Estimates, from a fitted model

# ML-estimated band gap [eV]; ML-estimated characteristic Debye temperature [kelvin]; ML-estimated enthalpy of formation [eV atom⁻¹]
In1.22Ga0.78Se3 | 2.08, 203, -0.71
BAg(WO4)2 [P2/c] | 2.98, 293, -2.0
Ru2Cs3I9 | 1.15, 96.9, -0.9
Mn0.2Zn0.8SiN2 | 3.93, 679, -1.0
Cd0.9Fe0.1O | 2.28, 320, -1.3
WNd3Br3O6 | 3.34, 291, -3.0
Cu3TlTb2S5 | 1.82, 255, -1.2
Cu4P2O8.1Se0.9 | 2.65, 342, -1.5